orthorhombic Sr4CrPO8 (space group Cmmm) by ML-r²SCAN+U -> m_h 5 m₀
triclinic NaLuP2S6 (space group P-1) by ML-r2SCAN meta-GGA -> m_h 2.0 m₀
K3GdBr3H3 (space group R3) by ML-r²SCAN+rVV10 -> m_h 10 m₀
RbTl2WF6 (space group C2/m) by ML-r²SCAN+U -> m_h 17 m₀
triclinic Si18H18N4O6 (space group P1) by ML-r²SCAN+rVV10 -> m_h 2.4 m₀
monoclinic Ba6BiSb2P (space group P2_1/c) by ML-r²SCAN+rVV10 -> m_h 3.2 m₀
Na3FeCuH6 (space group R-3m) by ML-r2SCAN meta-GGA -> m_h 9 m₀
triclinic Li5Y3SnTe8Se (space group P-1) by ML-r²SCAN+rVV10 -> m_h 0.6 m₀
tetragonal Al6Ga2Si3HgTe5 (space group I-42d) by ML-r²SCAN+rVV10 -> m_h 0.6 m₀
monoclinic C7H5MnNO5 (space group P2_1/c) by ML-r²SCAN+rVV10 -> m_h 23 m₀
AgBi2AuF7 (space group C2) by ML-r²SCAN+U -> m_h 8 m₀
triclinic (PH4)2ReBr6 (space group P-1) by ML-r²SCAN+rVV10 -> m_h 7 m₀
BaB4PbF16 (space group P-6) by ML-r2SCAN meta-GGA -> m_h 17 m₀
orthorhombic Cs2C2O4 (space group Pbam) by ML-r2SCAN meta-GGA -> m_h 6 m₀
monoclinic Sr12SnGe2As12 (space group C2/c) by ML-r2SCAN meta-GGA -> m_h 1.3 m₀
rhombohedral CsPaBr6 (space group R-3m) by ML-r²SCAN+rVV10 -> m_h 1.8 m₀
orthorhombic K2TaVSe4 (space group Pba2) by ML-r²SCAN+rVV10 -> m_h 1.8 m₀
monoclinic Rb2Li2ThTe4 (space group C2/m) by ML-r2SCAN meta-GGA -> m_h 1.1 m₀
orthorhombic Li4H2O (space group Pbam) by ML-r2SCAN meta-GGA -> m_h 1.7 m₀
Ba2NiIrO6 (space group C2/m) by ML-r2SCAN meta-GGA -> m_h 6 m₀
trigonal AcCuAsH (space group P3m1) by ML-r2SCAN meta-GGA -> m_h 0.3 m₀
orthorhombic HgPdSeO6 (space group Cmme) by ML-r2SCAN meta-GGA -> m_h 2.3 m₀
monoclinic Mg9HfV3O14 (space group Pm) by ML-r²SCAN+U -> m_h 11 m₀
In3(BBr4)Br2 (space group Cmcm) by ML-r²SCAN+rVV10 -> m_h 1.1 m₀
monoclinic Sn5Ti3O16 (space group Cm) by ML-r²SCAN+U -> m_h 2.6 m₀
orthorhombic CsInHg2Br6 (space group Cmce) by ML-r²SCAN+rVV10 -> m_h 1.9 m₀
tetragonal SnH2IF (space group I4/m) by ML-r²SCAN+rVV10 -> m_h 0.9 m₀
Li3S2 (space group R-3) by ML-r2SCAN meta-GGA -> m_h 1.5 m₀
FYCuCl5 (space group C2/c) by ML-r²SCAN+rVV10 -> m_h 3 m₀
rhombohedral Ba2YTaS6 (space group R-3m) by ML-r²SCAN+rVV10 -> m_h 0.9 m₀
tetragonal Cs3CuZnTe2I2 (space group I-4m2) by ML-r2SCAN meta-GGA -> m_h 1.5 m₀
orthorhombic Ca2Zn2CdSb2O10 (space group Imma) by ML-r²SCAN+rVV10 -> m_h 1.8 m₀